Surrogate-model predictions

Task: estimate the ML-estimated r2SCAN+rVV10 result for hexagonal LaCu<sub>2</sub>(10-11) on B2 HoMg(100).
Answer: ideal work of separation 2.1 J/m^2

Task: estimate the ML-estimated r2SCAN+rVV10 result for tetragonal copper gallium sulfide (110) on M-LiTa<sub>3</sub>O<sub>8</sub>(110).
Answer: ideal work of separation 0.5 J/m^2

Task: estimate the ML-estimated r2SCAN+rVV10 result for Fm-3m Xe(110) on Fm-3m KBr(100).
Answer: ideal work of separation 0.1 J/m^2

Q: What does ML-estimated r2SCAN+rVV10 give for P63/mmc RhTe(10-10) on P4/nmm LaOBr(001) (remark: this method failed a lab check: work of separation)?
A: The ideal work of separation is 0.2 J/m^2.